Within ML-r2SCAN, CsH4F5 (I4_1/a) is found to have an electron density of states mass of 0.6 m_e.
Within ML-r²SCAN+U, Li2MnSnO4 (R3) is found to have an electron density of states mass of 0.4 m_e.